Learned estimates of DFT results for known or invented materials (not simulated directly).

ML-r2SCAN+rVV10 run on LiBe2GaS4 (I-4) finished: bulk modulus K = 75 GPa
ML-r2SCAN run on Nb6PdIr (Pm-3) finished: bulk modulus K = 215 GPa